Estimated by a model fitted to DFT

baddeleyite (ZrO2), nearest-neighbor pair of Si on the Zr site and Ba substituting for Zr / estimated HSE06 (remark: shallow levels aren't counted) / 0/-2 ionization level above the VBM 1.89 eV